Estimated by a model fitted to DFT

Pm-3m TbHg(100) on Pbcn BiVO4(010) / estimated r2SCAN+rVV10 (remark: this method failed a lab check: work of separation) / work of separation 3.18 J/m²
Sr2SnS4(010)/SrZrN2(10-14) interface / estimated r2SCAN+rVV10 / work of separation 0.77 J/m²
Pm-3m Ca3SnO(110) on Pm-3m SrTiO3(110) / estimated r2SCAN+rVV10 / work of separation 1.04 J/m²
Si3Ge(112) [diamond structure (110)]/CaZrO3(100) interface / estimated r2SCAN+rVV10 / work of separation 1.95 J/m²
CoGe(100)/SrH2(100) interface / estimated r2SCAN+rVV10 (remark: this method failed a lab check: work of separation) / work of separation 1.43 J/m²
P63/mcm Zr5Si3(10-10) on Im-3m Fe(110) / estimated r2SCAN+rVV10 / work of separation 4.26 J/m²
Li(111)/TaB2(10-11) interface / estimated r2SCAN+rVV10 / work of separation 2.24 J/m²
R-3m RbLuSe2(0001) on Fd-3m C(110) / estimated r2SCAN+rVV10 / work of separation 0.54 J/m²
Si(110)/AlInN2(100) [wurtzite (11-20)] interface / estimated r2SCAN+rVV10 / work of separation 2.5 J/m²
P-6m2 NbN(10-10) on P4/mmm NbRu(111) / estimated r2SCAN+rVV10 / work of separation 4 J/m²
Fm-3m La(111) on Immm Na2PtO2(001) / estimated r2SCAN+rVV10 (remark: this method failed a lab check: work of separation) / work of separation 1.23 J/m²
I41/amd YSi2(103) on R-3m GeSb2Te4(0001) / estimated r2SCAN+rVV10 (remark: this method failed a lab check: work of separation) / work of separation 0.48 J/m²
Ir(110)/LiZn(100) interface / estimated r2SCAN+rVV10 / work of separation 3.87 J/m²
Cs2P3(001)/hexagonal MoTe2(0001) interface / estimated r2SCAN+rVV10 / work of separation 0.24 J/m²
CrSi2(10-10)/AlSb(110) interface / estimated r2SCAN+rVV10 / work of separation 1.99 J/m²
P63/mmc Mg(0001) on P-4m2 AlGaAs2(100) [zincblende (110)] / estimated r2SCAN+rVV10 (remark: this method failed a lab check: work of separation) / work of separation 1.07 J/m²